Estimates, from a fitted model

ML-estimated thermal conductivity k [W/(m K)]:
Ga2Mn: 11.8
Sr2CdOsO6: 2.08
Te0.1Ge0.9Br: 0.59
Yb4SiO8: 3.46
Cd0.9Mg0.1Te: 2.11
AgBiTePtO3: 0.98
Cu3NbS2.94Se1.06: 2.97
ordered Mg0.2Cd0.8O: 5.2
Al0.04In0.96Sb: 6.7
RbAg2I3: 0.164
ordered KSr2InSe3.5S0.5: 0.86
Cu3Zn(OH)6Br2: 2.07
Ni10InN3 (P-3m1): 18.5
ZrNiGe: 6.7
CeSbS2O: 0.91
BaAgSeO: 1.13
P7Pd12Rb2: 12.5
TeBr2: 0.97
CuWSeO6: 2.18
Hf0.83Ge0.98Si0.02Te4: 0.88
NiMgBi: 44.8
Ca2.88Fe0.09Mn0.03Al2Si2.76Ge0.24O12: 6.1
BeCdTe2: 3.39
Sr2GeO4: 2.61